## Zn2(SO3)(SO4) (space group P-1)
ML-r²SCAN results
Poisson ratio: 0.314